non-crystalline In0.72Ga0.24Sn0.04O1.52
functional: ML-r2SCAN+rVV10
remark: a learned potential made the glass
formation energy per atom (E_form): -1.83 eV atom⁻¹

ScAsF6 in R-3, F vacancy
functional: ML-r2SCAN with HSE06 band edges
remark: further charges may be stable
(+/0) CTL above the VBM: 3.13 eV